Machine-learning estimates, not calculations

Within ML-predicted HSE06, a complex of a single O interstitial and Na substituting for Hf at nearest-neighbour separation in m-HfO2 is found to have a binding energy of the 0 complex of 1.81 eV.
Within ML-estimated HSE06, Be on Si's site next to Ga on C's site in 4H-SiC (P63mc) (remark: shallow levels aren't counted) is found to have a +1/0 ionization level above the VBM of 0.73 eV.
A single Zr atom replacing Si and interstitial Be side by side in alpha-quartz SiO2 was studied in estimated HSE06, where its complex binding energy with E_F at mid-gap equals 0.39 eV.